Estimated by a model fitted to DFT

ML-predicted DFT-HSE06 run on wurtzite AlN (P63mc), In on Al's site next to Mg on Al's site finished: binding energy (positive if they attract) (Fermi level at the conduction band's bottom) = -0.05 eV
ML-DFT-HSE06 run on HfZrO₄ (HZO) (Pc), Hf vacancy adjacent to an interstitial Cu atom, compositionally ordered alloy (remark: shallow levels aren't counted) finished: transition level above valence band (+2/+1) = 0.9 eV
ML-predicted DFT-HSE06 run on rutile germania (P4₂/mnm), Crᵢ migration, q=+3 finished: migration barrier = 1.69 eV
estimated DFT-HSE06 run on anatase titania (I4₁/amd), migration of the Lu_Ti–V_Ti pair, q=-5 finished: migration barrier = 2.38 eV
ML-DFT-HSE06 run on MgO (magnesia), Cuᵢ migration, q=+2 finished: migration barrier = 0.69 eV
ML-DFT-HSE06 run on α-aluminum oxide (R3̄c), Ge-on-Al substitution adjacent to an interstitial Fe atom (remark: shallow levels aren't counted) finished: transition level above valence band (+4/+3) = 0.97 eV
ML-estimated DFT-HSE06 run on bixbyite indium(III) oxide (Ia3̄), C-on-O substitution adjacent to a Sc-on-In substitution finished: binding energy (positive if they attract) (C_O(+6) + Sc_In(0) → C_O–Sc_In(+6)) = 0.45 eV
ML-DFT-HSE06 run on cubic calcium fluoride, Mo-on-Ca substitution adjacent to an interstitial K atom finished: binding energy (positive if they attract) (Mo_Ca(0) + K_i(+1) → Mo_Ca–K_i(+1)) = 0.34 eV
estimated DFT-HSE06 run on Ge (germanium), interstitial Li atom adjacent to an interstitial Na atom (remark: shallow levels aren't counted) finished: transition level above valence band (+2/0) = 0.62 eV
ML-estimated DFT-HSE06 run on bixbyite yttria, S-on-O substitution adjacent to a Zn-on-Y substitution finished: binding energy (positive if they attract) (S_O(0) + Zn_Y(-1) → S_O–Zn_Y(-1)) = 1.27 eV
ML-estimated DFT-HSE06 run on CuAu-I ordered InGaAs2 (P-4m2), Ti on Ga's site next to interstitial Cu, an ordered alloy finished: binding energy (positive if they attract) (Fermi level at the valence band's top) = -0.21 eV
ML-DFT-HSE06 run on InGaZnO₄ (IGZO) (P2/m), Na-on-Ga substitution adjacent to an interstitial F atom, compositionally ordered alloy finished: binding energy (positive if they attract) (Na_Ga(-2) + F_i(-1) → Na_Ga–F_i(-3)) = -0.13 eV
surrogate DFT-HSE06 run on fluorite cerium dioxide, C-on-O substitution adjacent to a Si-on-O substitution (remark: shallow levels aren't counted) finished: transition level above valence band (0/-2) = 3.11 eV
surrogate DFT-HSE06 run on monoclinic hafnia (P2₁/c), Ni-on-Hf substitution adjacent to a S-on-O substitution (remark: shallow levels aren't counted) finished: transition level above valence band (+2/0) = 2.24 eV
surrogate DFT-r2SCAN run on C (Fd-3m), Zn migration by the interstitial mechanism, diamond-cubic, charge +2 finished: migration barrier = 1.17 eV
estimated DFT-HSE06 run on 4H-SiC (P63mc), Au on C's site next to Te on Si's site finished: binding energy (positive if they attract) (between neutral defects) = 3.63 eV
ML-DFT-HSE06 run on cubic Sc2O3 (Ia-3), As on O's site next to Ni on Sc's site (remark: shallow levels aren't counted) finished: transition level above valence band (+5/+4) = 0.19 eV
ML-predicted DFT-HSE06 run on monoclinic ZrO2 (P21/c), C on O's site next to Mo on Zr's site finished: binding energy (positive if they attract) (between neutral defects) = 2.68 eV
ML-DFT-HSE06 run on 2H-MoS2 (P63/mmc), F on S's site next to Se on S's site finished: binding energy (positive if they attract) (Fermi level at the valence band's top) = 0.03 eV
surrogate DFT-HSE06 run on GaN (gallium(III) nitride), Y-on-Ga substitution adjacent to a Zn-on-Ga substitution (remark: shallow levels aren't counted) finished: transition level above valence band (0/-1) = 0.4 eV
ML-predicted DFT-r2SCAN run on YOF (R-3m), Ca migration by the vacancy mechanism, rhombohedral, on Y's site, paired with a vacancy of Y, charge -4 finished: migration barrier = 2.78 eV
estimated DFT-HSE06 run on zinc-blende GaP (F-43m), Ge on Ga's site next to Ti on Ga's site (remark: shallow levels aren't counted) finished: transition level above valence band (+2/+1) = 0.64 eV
ML-estimated DFT-r2SCAN run on Si (Fd-3m), Au migration by the interstitial mechanism, diamond-cubic, charge 0 finished: migration barrier = 0.3 eV
estimated DFT-HSE06 run on Si2N2O (Cmc21), Cu on Si's site next to K on Si's site (remark: shallow levels aren't counted) finished: transition level above valence band (-1/-2) = 2.14 eV